formula; functional; remark; interfacial cleavage energy [J/m²]
ε-TaN-structured TaN(11−20) covered by Pb(111); ML-r2SCAN+rVV10; this method failed a lab check; 0.86
Re(0001) on ThO2(111) (fluorite structure); ML-r2SCAN+rVV10; this method failed a lab check; 1.34
Cu(111) on BaSO4(100) (baryte structure); ML-r2SCAN+rVV10; this method failed a lab check; 0.48
WSi2(110) covered by Fe(110); ML-r2SCAN+rVV10; this method failed a lab check; 4.59
PtSi(111) covered by Mg(0001); ML-r2SCAN+rVV10; this method failed a lab check; 2.14
K(110) on HfSi2(101) (C49 structure); ML-r2SCAN+rVV10; this method failed a lab check; 1.06
Co(0001) on Li3PO4(110) (lithiophosphate structure); ML-r2SCAN+rVV10; this method failed a lab check; 0.58
LaB6(111) covered by Li(110); ML-r2SCAN+rVV10; this method failed a lab check; 1.47
Bi(0001) on Mo2C(111) (ζ-Fe2N structure); ML-r2SCAN+rVV10; this method failed a lab check; 1.86
Tl(0001) on VSi-ended V3Si(001) (A15 structure); ML-r2SCAN+rVV10; this method failed a lab check; 1.85
YAlO3(010) covered by Tl(0001); ML-r2SCAN+rVV10; this method failed a lab check; 1.22
Sn-terminated Zr2SnC(0001) covered by V(110); ML-r2SCAN+rVV10; this method failed a lab check; 3.56